Estimates, from a fitted model

For each compound: ML-estimated band gap [eV]; ML-estimated melting point T_m [kelvin]
RbGd3O5: 4.94 2228
Rb2TbAgBr6: 3.76 893
SeAg2Cr2O10: 1.69 693
AlCuS4: 2.01 1015
Sr3Te3IO8: 3.57 1347
KTm(SeO3)2: 4.89 1091
LiY(SnS3)2: 1.62 1181
Nd1.7Tb0.3MoSe2O10: 3.45 1303
Na3BAs1.4Sb0.6: 1.66 848
Yb6WO12: 3.94 2441
RbLuGeSe4: 2.19 1196
Zn2ScClO3: 4.15 1632
ordered Cs1.5Li0.5VO4 (P-3m1, #164): 3.56 1169
La3SiNiSe7: 1.67 1550
Sb1.84P0.16Se0.98S0.74Te1.22: 0.71 804
NbCdO3 (C2/m, #12): 1.70 1684